Surrogate-model predictions

[surrogate r2SCAN+rVV10] Co2Si(101)/Sb(01-15): W_sep = 2.23 J m-2
[surrogate r2SCAN+rVV10] Ta2Ni(110)/RuAl(110): W_sep = 4.98 J m-2
[surrogate r2SCAN+rVV10] Pm-3m ThRh3(110) on Pm-3m Sr3BiN(110) (remark: this method failed a lab check: work of separation): W_sep = 2.21 J m-2
[surrogate r2SCAN+rVV10] TiAlN2(001) [rock salt (100)]/AgIn5Se8(001) (remark: this method failed a lab check: work of separation): W_sep = 1.17 J m-2
[surrogate r2SCAN+rVV10] P-31m Ta2N(10-10) on R-3m Y2C(10-14): W_sep = 2.53 J m-2
[surrogate r2SCAN+rVV10] AuSn4(010)/ZnSe2(100) (remark: this method failed a lab check: work of separation): W_sep = 0.62 J m-2
[surrogate r2SCAN+rVV10] Pt(110)/Sr2Ru3O10(10-1): W_sep = 2.44 J m-2
[surrogate r2SCAN+rVV10] Al3Sc(111) on top of W5Si3(101) (W5Si3 structure) (remark: this method has passed no lab check, and failed one on pairs that react): W_sep = 3.36 J m-2
[surrogate r2SCAN+rVV10] Ga4GeO8(001)/cubic CdS(110): W_sep = 0.49 J m-2
[surrogate r2SCAN+rVV10] SrNb4O6(001)/Co2FeAl(100): W_sep = 2.87 J m-2
[surrogate r2SCAN+rVV10] Pr2O2Te(101)/tetragonal BaTiO3(100): W_sep = 1.63 J m-2
[surrogate r2SCAN+rVV10] SrSn2As2(0001)/ZrRu(110): W_sep = 1.87 J m-2